These calculated values have been blurred a little, so none is exact

With approximate hybrid DFT (HSE06), we obtain for Lu on Hf's site next to Mg on Hf's site in monoclinic HfO2 (P21/c) (remark: the host may rearrange around Lu_Hf–Mg_Hf(-1)) a binding energy (positive if bound) for Lu_Hf¹⁻ + Mg_Hf⁰ -> (Lu_Hf–Mg_Hf)¹⁻ of 0.42 eV.